Machine-learning estimates, not calculations

crystal & space group & case & method & remark & result \\
\hline
wurtzite GaN & P63mc & Ge_Ga–Be_i center & surrogate HSE06 hybrid DFT & shallow levels aren't counted & transition level above valence band (+3/+1) 2.68 eV \\
α-quartz O2Si & - & Ge_Si–Y_Si center & ML-predicted HSE06 hybrid DFT & shallow levels aren't counted & transition level above valence band (+2/+1) 0.15 eV \\